Surrogate-model predictions

* hexagonal Zn(0001) deposited on hexagonal NbN(10-11): ML-estimated r²SCAN+rVV10 work of separation 2.57 J/m²
* hexagonal Pt₂B(10-10) deposited on orthorhombic Pd₃Te₂(021): ML-estimated r²SCAN+rVV10 work of separation 2.26 J/m²
* P63/mmc V2GaC(0001) on Ibam V6Si5(010): ML-estimated r²SCAN+rVV10 work of separation 5.15 J/m²
* fcc Cu(111) deposited on tetragonal V₃B₂(100): ML-estimated r²SCAN+rVV10 work of separation 4.09 J/m²